About these data: all values are estimated by a machine-learned model of the named method and are neither calculated nor measured. Some random noise has been added.

Density functional theory with ML-estimated DFT-r2SCAN puts the segregation energy (minimum dopant energy over interface sites minus its energy within the semiconductor) for the Hf_i defect located at the silicon(001)/hafnium digermanide boundary (remark: an idealized interface) at about -2.2 eV.
The ML-estimated r2SCAN+rVV10 data give the interfacial work of separation for beryllium(0001) deposited over Ti at a coverage of 1/2 ML on Nb-terminated niobium diboride (0001) (aluminium diboride type) (remark: this method has passed no lab check, and failed one on pairs that react) as 3.6 J m⁻².
Q: What is the ML-estimated DFT-HSE06 sequential binding energy (energy with which the preformed neutral cluster holds one further neutral interstitial) for diamond cubic Si (Fd-3m) containing an interstitial Pt atom attached to the Bi3V cluster? A: about 1.20 eV.
Going by ML-estimated DFT-r2SCAN, the bulk-to-interface transfer energy (dopant energy at the best interface site minus that in the semiconductor) for the lutetium/SiGe(110) interface with one Mn atom in an interstitial position (remark: an idealized interface) should be about -2.8 eV.
What does ML-estimated r2SCAN+rVV10 give for the relaxed work of adhesion of rhodium(111)/hafnium oxide (001) (tetragonal zirconia structure) with 9.2e14 N atoms per square centimetre between film and substrate (remark: this method failed a lab check: a work of adhesion's change between two substrates)? 0.4 J m⁻².
As for a film of palladium(001) on hafnium oxide (210) (polar orthorhombic hafnia structure) with 14.0 atoms of H per square nanometre at the interface (remark: not checked against measurements), the relaxed separation energy per unit area with ML-estimated DFT-r2SCAN comes out at about 0.6 J m⁻².
As for gold incorporated on the aluminum sublattice next to zinc incorporated on the aluminum sublattice (Au_Al–Zn_Al) in alpha-Al2O3 (R-3c), the binding energy E_b (positive means attraction) for neutral pair from neutral constituents with ML-estimated DFT-HSE06 comes out at 1.0 eV.
For a system consisting of Te occupying one Ge site at the boundary between germanium(111) and a film of bismuth (arsenic type) (remark: an idealized interface), the ML-estimated DFT-r2SCAN energy of segregation (dopant at the optimal interface site minus dopant in the semiconductor) is about -1.53 eV.
In the case of the dopant-decorated vacancy Sn2SbV in Si, the total complex binding energy (summed formation energies of the neutral constituents minus that of the neutral cluster) from ML-estimated DFT-HSE06 is about 3.0 eV.
What does ML-estimated DFT-r2SCAN give for the interfacial dopant segregation energy of the a-Sc₀.₉Al₀.₁O₁.₅/silicon(001) interface with Ta at an interstitial site (remark: an idealized interface; a learned potential made the glass)? -0.1 eV.
The ML-estimated DFT-r2SCAN segregation energy (dopant energy at the best interface site minus that inside the semiconductor) for the HfRh/silicon(111) interface with the Ga-on-Si substitution (remark: an idealized interface) is about -0.97 eV.
In this work, the E_bind (positive means attraction) for neutral defects for S at an interstitial site next to Mn incorporated on the B sublattice in cubic boron monoarsenide at the ML-estimated DFT-HSE06 level is about 2.0 eV.
Estimated incremental interstitial binding energy for diamond-cubic Ge (Fd3̄m) containing a single Co interstitial attached to the vacancy-dopant cluster ZnV (remark: all defects neutral) (ML-estimated DFT-HSE06): 3.0 eV.
Based on ML-estimated DFT-r2SCAN, the interface segregation energy (lowest-energy interface site minus semiconductor bulk site) for substitutional Ga sitting between the chromium film and the SiGe(001) surface (remark: an idealized interface) is estimated at about -0.55 eV.
Note on rhodium(111) bonded to Hf-terminated strontium hafnate (101) (orthorhombic perovskite type) with 6.0 P atoms per square nanometre in between (remark: not checked against measurements): work of separation (relaxed separated slabs minus the joined interface, per unit area, with the impurity on its preferred side) with ML-estimated DFT-r2SCAN is about 0.3 J m⁻².
When dimolybdenum nitride (101) (anti-anatase type) covered first with F at a dose of 2.6e14 cm^-2 and then with tin(100) (remark: this method has passed no lab check, and failed one on pairs that react) is treated with ML-estimated r2SCAN+rVV10, the impurity-modified work of separation is 1.62 J m⁻².
